Within ML-r2SCAN meta-GGA, La2Zr2O5S2 (I4/mmm) (at 300 K) is found to have a median lifetime (heat carriers) of 15.0 ps.

Au₂Zn₃ (#63) was studied in ML-r2SCAN meta-GGA, where its elastic constant (C44) equals 35.6 GPa.

IrOF (#59) was studied in ML-r2SCAN+rVV10, where its lead of parallel spins over the best other order equals -3 meV per magnetic atom.

Th₂Zn₅Fe₃Si₄Ag₄ (#139) was studied in ML-r2SCAN meta-GGA, where its longitudinal sound speed equals 4.70 km/s.

Ra3CuAs2O9 (C2/m) was studied in ML-r2SCAN shifted to the HSE06 gap, where its refractive index at 589 nm equals 1.86.

Ba2CuNi2PdAu2 (R3m) was studied in ML-r2SCAN+rVV10, where its rms Fermi velocity equals 4.85 ×10⁵ m/s.

Within ML-r2SCAN meta-GGA, Y₇Hf₂Mg₃B₆Pt₁₆ (#164) is found to have a cohesive energy with spin-orbit coupling of 5.89 eV/atom.

PbCuO₂Rb (#63) was studied in ML-r2SCAN meta-GGA, where its cohesive energy equals 3.68 eV/atom.

ZnSn₃SbAs (#2) was studied in ML-r2SCAN+rVV10, where its states at Fermi level equals 0.216 per eV per atom.

Within ML-r2SCAN and HSE06, double perovskite NaLaMgTeO₆ is found to have a birefringence of 0.035.

Within ML-r2SCAN meta-GGA, La₃CS₂ (#15) is found to have an elastic constant (C12) of 47 GPa.

ScCo₄Si (#187) was studied in ML-r2SCAN meta-GGA, where its universal anisotropy index equals 0.255.

Zn₂Cu₅Al₂ (#12) was studied in ML-r2SCAN meta-GGA, where its interband ε2 (0.75 eV) equals 31.7.

Rb2SBr2Cl4 (P21/c) was studied in ML-r2SCAN+rVV10 shifted to the HSE06 gap, where its birefringence at 589 nm equals 0.42.

Within ML-r2SCAN meta-GGA, Li₆Th₅Ni₁₀Au₄ (#215) is found to have a Young's modulus of 93 GPa.

Ba₂CaTe₃Pt₆O₂₄ (#14) was studied in ML-r2SCAN meta-GGA, where its estimated least direct gap with spin-orbit coupling equals 1.77 eV.

Within ML-r2SCAN+rVV10 shifted to the HSE06 gap, B9H14O5 (P21) is found to have an onset of direct absorption at 1 per μm of 6.09 eV.

Within ML-r2SCAN meta-GGA, SrTaH5 (Pnma) is found to have a volume of 10.00 Å³ per atom.

Within ML-r2SCAN meta-GGA, Y₈As₄S₃ (#12) is found to have a resistivity times mean free path along best axis of 24.0 ×10⁻¹⁶ Ω m².

K₂CaCdSb₂ (#115) was studied in ML-r2SCAN+rVV10, where its electron mass (in the ab plane) equals 0.147 m_e.

Within ML-r2SCAN shifted to the HSE06 gap with spin–orbit coupling, Rb₆Cl₅Br (#12) is found to have a Abbe number of 47.2.

Within ML-r2SCAN with spin–orbit coupling, Na2AgCl3 (Pnma) is found to have a conduction spin splitting coefficient α of 0.0000 eV Å.

CeCuAl₃ (#107) was studied in ML-r2SCAN meta-GGA, where its width of hyperbolic range equals 0.000 eV.

Within ML-r2SCAN+rVV10, ThCl₂Br₂ (#71) is found to have a formation energy with spin-orbit coupling of -2.19 eV/atom.

Within ML-r2SCAN meta-GGA, CaZn₁₀Ga₂ (#69) is found to have a sunlight absorbed by an opaque piece of 22.3 %.

Within ML-r2SCAN meta-GGA, AcV₃Tc₂Rh₃ (#157) is found to have a magnetisation of 0.024 T.

Within ML-r2SCAN+rVV10, Rb6SrCl8 (R-3) is found to have an electron density of states mass of 0.45 m_e.

Within ML-r2SCAN with HSE06 band edges, nitrogen substituting for oxygen (N_O) in ZnSi₁₇Ni₃PbO₄₀ (#4) (in the growth limit that most favours this defect) (remark: further charges may be stable) is found to have a formation energy with Fermi level at valence band top (charge +2) of 3.20 eV.

NaBaAl₃N₄ (#2) was studied in ML-r2SCAN+rVV10, where its magnetic moment equals 0.000 μB per atom.

Within ML-r2SCAN meta-GGA, α-K₂CO₃ is found to have an estimated least direct gap of 3.95 eV.

Mg₃Zn₃Cr₂N₈ (#121) was studied in ML-r2SCAN+rVV10, where its elastic constant (C12) equals 114 GPa.